Estimates, from a fitted model

Columns: ML-estimated bandgap [electron volts]; ML-estimated melting temperature T_m [kelvin]; ML-estimated formation enthalpy [eV/atom]; ML-estimated volume modulus [GPa]; ML-estimated thermal conductivity κ [W/(m K)]
SrTe$_{4}$H$_{2}$C$_{2}$ | 1.75, 703, -0.11, 17.4, 1.42
CuNiC$_{3.95}$Sn$_{0.05}$N$_{4}$ | 2.64, 717, 0.30, 37.9, 3.28
Ca$_{0.79}$CoO$_{4}$Sm$_{1.21}$ | 1.96, 1969, -2.87, 148, 2.69
SrB$_{2}$O$_{3}$F$_{2}$ | 8.44, 1168, -3.26, 80, 4.46
RbNb$_{1.2}$Sb$_{1.8}$Te$_{2}$O$_{12}$ | 3.66, 1273, -1.80, 52, 1.63
Cu$_{2.1}$Zn$_{0.255}$Mg$_{0.765}$Ge$_{0.77}$Si$_{0.2}$Se$_{4}$ | 1.62, 1124, -0.56, 65, 1.46
S$_{0.09}$Se$_{2.91}$Sb$_{2}$ | 1.15, 839, -0.26, 29.7, 0.84
Ge$_{0.995}$Se$_{0.005}$ | 0.73, 986, -0.01, 70, 19.6
HCd(BO$_{2}$)$_{3}$ | 4.77, 1050, -2.23, 67, 2.66
Zn$_{0.84}$Cu$_{0.16}$Ge$_{3}$N$_{0.95}$ | 1.06, 932, -0.03, 86, 7.2
Cs$_{5}$P(Se$_{2}$Br)$_{2}$ | 2.81, 818, -1.37, 13.2, 0.343
SrLi$_{2}$SnO$_{4}$ (space group I222) | 4.47, 1756, -2.39, 85, 3.33
Rb$_{2}$I$_{2}$Ti$_{3}$O$_{10}$ (space group I4/mmm) | 2.94, 1265, -2.29, 64, 1.11
Ce$_{4}$S$_{3}$Br$_{6}$ | 2.80, 1350, -2.36, 39.0, 1.05
PbTeCl | 1.35, 794, -0.69, 31.6, 0.62
HgCl$_{1.9}$Br$_{0.1}$ | 4.10, 545, -0.77, 16.3, 0.467